crystal; space group; system; method; remark; result
orthorhombic Ba₃Mg₄Si₄; Immm; -; ML-r2SCAN; -; rigidity modulus 35.6 GPa
trigonal Sr₄Ta₂O₉; P3̄c1; -; ML-r2SCAN; -; ε_inf 3.53
hexagonal La₃WO₆(AlO₃); P6₃; for T = 300 K; ML-r2SCAN; -; lattice thermal conductivity without isotope scattering 2.00 W/mK
orthorhombic YGaO₃; Pnma; interstitial H atom; an ML model of the study of a defect (r²SCAN, against HSE06's band edges); further charges may be stable; energy of formation of the defect with the Fermi energy at the gap centre, in the growth limit that favours it 1.26 eV
cubic MgRh₂Pb (111) surface; Fm3̄m; -; ML-r2SCAN; -; E_vac − EF 3.74 eV
glassy (TiO₂)₀.₇₈₈(Nb₂O₅)₀.₁₃₃(Bi₂O₃)₀.₀₇₉; -; -; ML-r²SCAN with HSE06's shift; "a learned potential made the glass; this method failed a lab check"; estimated E_Tauc 3.88 eV
orthorhombic Y₄Ga₂S₉; Cmc2₁; -; ML-r²SCAN+rVV10; -; rigidity modulus 32.5 GPa
hexagonal Y₃Mg₃RhPtAg; P6̄; -; ML-r2SCAN; -; compression modulus 76 GPa
orthorhombic La₆SiP₄; Cmcm; -; ML-r²SCAN+rVV10; -; plasma frequency 1.90 eV
U3Zr2C5; R-3m; -; ML-PBEsol; -; formation energy per atom -0.45 eV per atom
cubic ScAs(100) grown on tetragonal MoO₂(101); -; -; ML-r²SCAN+rVV10; this method failed a lab check; work of separation 1.58 J/m2
amorphous B57H29Si14 at 1.976 g/cm³; -; -; ML-r2SCAN; a learned potential made the glass; static dielectric constant ε0 11.7
orthorhombic Ca₂ScO₃; Immm; -; ML-r2SCAN; without LO-TO splitting; ω_max(Γ) 479 cm^-1
Al2Br3H3; Cmc21; -; ML-r2SCAN; -; ε_inf 3.34
Pb(001) on BaO-ended BaZrO3(001) (cubic perovskite structure); -; -; ML-r²SCAN+rVV10; this method failed a lab check; work of separation 0.44 J/m2
tetragonal Rb₄Tb₃Nb₂Tl₃Ag₂Te₁₄; P4̄2m; Te monovacancy; an ML model of the study of a defect (r²SCAN+rVV10, against HSE06's band edges); further charges may be stable; energy of formation of the defect with the Fermi energy at the gap centre, in the growth limit that favours it 2.48 eV
tetragonal Sr₂SnO₄; P4₂/ncm; -; ML-r2SCAN; -; average lattice thermal conductivity κL at 300 K without isotope scattering (Boltzmann transport equation, r2SCAN) 2.39 W/mK
rhombohedral Bi₂Se₃(0001) grown on bcc Cr(110), fit 4; -; -; ML-r²SCAN+rVV10; this method failed a lab check; work of separation 2.30 J/m2
orthorhombic Nb₃N₅; Cmcm; P substituting for N; ML-HSE06; further charges may be stable; (0/+1) CTL above the VBM 1.11 eV
hexagonal MnRu₃; P6₃/mmc; -; ML-PBEsol; -; room-temperature resistivity 26.6 μΩ·cm
glassy Y₀.₇₆Si₀.₂₄O₀.₇₆N₀.₅₇₃; -; -; ML-r²SCAN+rVV10; a learned potential made the glass; E-modulus 115 GPa
NaSbO3/PbHfO3 on YLuO3(001); -; -; an ML model of a dielectric-dependent hybrid + spin-orbit coupling; this method failed a lab check; conduction band lineup (PbHfO₃ measured from NaSbO₃) 1.90 eV
monoclinic Cu₂B₂TeS₃; C2; -; ML-r²SCAN+D4; -; formation energy per atom -0.26 eV per atom
trigonal CsCuTcBr₆; P312; -; ML-r²SCAN+rVV10; -; formation energy per atom -0.83 eV per atom
monoclinic La₃AsTe₃ (101̄) surface; Cm; -; ML-r2SCAN; -; ionization potential 4.85 eV
ScZn₁₂ on Ga₂AsP(001); -; -; ML-r²SCAN with HSE06 band edges; this method failed a lab check; Schottky barrier Φn 0.86 eV
tetragonal Mo₂B(001)/tetragonal La₂O₂Te(102) contact; -; -; ML-r²SCAN+rVV10 with HSE06 band edges; this method failed a lab check; Schottky barrier Φn 1.01 eV
Ba2GeTe3; C2/c; -; ML-HSE06; -; estimated band gap 2.29 eV
trigonal Nd₂O₂Se(011̄1) grown on fcc Cu(100), fit 3; -; -; ML-r²SCAN+rVV10; this method failed a lab check; work of separation 1.23 J/m2
HfO₂ with a Cd₃Pb metal gate; -; -; ML-r2SCAN; "a learned potential made the glass; this method failed a lab check"; Φm,eff 3.94 eV
Im-3m Fe(111) on Im-3m Fe(110); -; -; ML-r²SCAN+rVV10; this method failed a lab check; work of separation 4.50 J/m2
rhombohedral RaSrO₂ (101̄4) surface; R3̄m; -; an ML model of the study of adsorption in HSE06+D4 (starting from r²SCAN's structures); -; fluorine adsorption energy E_ads at the HSE06-D4 level 0.41 eV